ML-HSE06 predicts that a-Si0.49La0.38Y0.13O1.75 (remark: a learned potential made the glass) has a predicted gap with tail states of 5.73 eV. ML-r2SCAN predicts that CaTiSi2O7 [C2, no. 5] (remark: without LO-TO splitting) has a highest zone-center phonon frequency of 1047 cm-1. ML-r2SCAN predicts that a dilute As impurity in Ga (elemental gallium) [I41/amd, no. 141] has a heat of solution from its element of 0.40 eV. an ML model of a learned potential predicts that amorphous S73Sc27 oxide has a density of 3.00 g/cm³. ML-r2SCAN+rVV10 with HSE06 band edges gives PdF4 (110) grown on GaP (111)B a valence offset (film less substrate) of -1.52 eV. ML-r2SCAN+rVV10 predicts that Cs3Pu2Cl8 [P-1, no. 2] has a formation energy of -2.42 eV/atom. ML-r2SCAN+rVV10 gives a-Si0.49Li0.23Al0.21Ba0.07O1.48 (remark: a learned potential made the glass) a Young's modulus of 69 GPa. an ML model of the study of adsorption in HSE06+D4 (starting from r2SCAN+rVV10's structures) predicts that the ordered Mg0.5Zn0.5S(112) surface [P-4m2, no. 115] has an adsorption energy of S by HSE06+D4 of 0.56 eV. an ML model of a dielectric-dependent hybrid + spin-orbit coupling predicts that a β-Al0.5In0.25Ga1.25O3/β-AlInxGa1−xO3 (x = 0.25) heterostructure, pseudomorphic on β-In0.25Ga1.75O3(010) (remark: this method failed a lab check) has an electron barrier from the first layer into the second of 0.38 eV. ML-HSE06 + spin-orbit coupling predicts that a GaAs1−xSbx (x = 0.875)/In0.1875Al0.8125As0.6875Sb0.3125 heterostructure, pseudomorphic on GaAs(001) (remark: this method failed a lab check) has a hole barrier from the first layer into the second of 0.88 eV. ML-r2SCAN predicts that a-Sr0.85Lu0.15O1.07 (remark: a learned potential made the glass) has a static dielectric constant of 13.8. ML-r2SCAN+U predicts that SrTi2VCr4O12 [C2/c] has a mean electron effective mass of 5.6 m_e. ML-r2SCAN+rVV10 predicts that TlRaTeI [Cc, no. 9] has a formation energy of -1.34 eV/atom. ML-r2SCAN gives the Na12Ga5Ge7H41(110) surface [Pm, no. 6] a surface energy of 0.21 J/m2. ML-r2SCAN predicts that Y12Ni6Pd [Im-3, no. 204] has a bulk modulus of 61 GPa. ML-r2SCAN+U predicts that Mn2Nb2O7 [C2/m, no. 12] has a bulk modulus of 100 GPa. ML-r2SCAN+U gives Cs2VO3 [Cmcm, no. 63] (remark: without LO-TO splitting) a highest zone-center phonon frequency of 845 cm-1. ML-r2SCAN+rVV10 with HSE06 band edges predicts that Te vacancy in HgCdTe2 [R3m] (in the growth that favours it most) (remark: further charges may be stable) has a formation energy with Fermi level in mid gap of 1.28 eV. ML-r2SCAN gives a dilute Cu impurity in bct indium metal a heat of solution from its element of 0.77 eV. ML-r2SCAN, quasi-harmonic to first order gives BeSiN2 [Pna21] a mean linear thermal expansion at 300 K by r2SCAN of 3.4 10⁻⁶/K. ML-r2SCAN gives amorphous hafnium titanium barium oxynitride (Ti/(Hf+Ti+Ba) = 0.25, Ba/(Hf+Ti+Ba) = 0.16, N/(N+O) = 0.39) (remark: a learned potential made the glass) a static dielectric constant of 21.7. ML-r2SCAN+rVV10 predicts that La3Sn2Te2Pd [I-42d, no. 122] has a shear modulus of 27.1 GPa. ML-r2SCAN gives NaHf3Nb3C4N3 [R3m, no. 160] a bulk modulus of 209 GPa. ML-r2SCAN gives the a-ZrO2–crystalline GaRu interface (remark: a learned potential made the glass; this method failed a lab check) an effective work function of 4.24 eV.